Calculated results with some random noise added

approximate HSE06 gives Ge on the Ga site next to substitutional S on the O sublattice in β-Ga2O3 a pair binding energy (Ge_Ga(+1) + S_O(0) → Ge_Ga–S_O(+1)) of -0.07 eV.